LiO6SbY2 (space group P21/c, #14), O interstitial, defect formation energy minimized over growth conditions; ML-r2SCAN with HSE06 band edges (remark: further charges may be stable); formation energy with Fermi level in mid gap: 2.61 eV
As4Be2GeSi (space group I-4, #82), Ca substitutional on Si, defect formation energy minimized over growth conditions; ML-r2SCAN with HSE06 band edges (remark: further charges may be stable); formation energy with Fermi level in mid gap: 2.96 eV
AlAs4CuGe (space group I-4, #82), Al antisite on the Cu site, defect formation energy minimized over growth conditions; ML-r2SCAN+rVV10 with HSE06 band edges (remark: further charges may be stable); formation energy with Fermi level in mid gap: 1.25 eV
InAl4As5 (space group P21), interstitial Be, in the growth that favours it most; ML-r2SCAN with HSE06 band edges (remark: further charges may be stable); formation energy with Fermi level in mid gap: 2.26 eV
CuP10 (copper phosphide) (space group P-1, #2), Si substitutional on P, defect formation energy minimized over growth conditions; ML-r2SCAN+rVV10 with HSE06 band edges (remark: further charges may be stable); formation energy with Fermi level in mid gap: 1.04 eV
Na2GaAlTe4 (sodium gallium aluminum telluride) (space group I-4, #82), Al vacancy, defect formation energy minimized over growth conditions; ML-r2SCAN+rVV10 with HSE06 band edges (remark: further charges may be stable); formation energy with Fermi level in mid gap: 1.43 eV
B2HfO5 (space group P21/c, #14), As substitutional on O; an ML model of the study of a defect (r2SCAN, against HSE06's band edges) (remark: further charges may be stable); defect's formation energy in mid-gap, under the growth that favours it: 5.24 eV
Ba2O6SbY (space group Fm-3m, #225), C interstitial defect; an ML model of the study of a defect (r2SCAN, against HSE06's band edges) (remark: further charges may be stable); defect's formation energy in mid-gap, under the growth that favours it: 5.39 eV
Cu6Hg3P4S12 (space group R3), C on S's site, in the growth that favours it most; ML-r2SCAN with HSE06 band edges (remark: further charges may be stable); formation energy with Fermi level in mid gap: 3.21 eV
Hf3Zn4Bi2O13 (hafnium zinc bismuth oxide) (space group P21/m, #11), Zn antisite on the Bi site, defect formation energy minimized over growth conditions; ML-r2SCAN+rVV10 with HSE06 band edges (remark: further charges may be stable); formation energy with Fermi level in mid gap: 0.91 eV
BGeLuO5 (space group P31, #144), Ge vacancy, defect formation energy minimized over growth conditions; ML-r2SCAN with HSE06 band edges (remark: further charges may be stable); formation energy with Fermi level in mid gap: 4.28 eV
BeCdS2 (beryllium cadmium sulfide) (space group P3m1, #156), Cd interstitial, defect formation energy minimized over growth conditions; ML-r2SCAN+rVV10 with HSE06 band edges (remark: further charges may be stable); formation energy with Fermi level in mid gap: 2.20 eV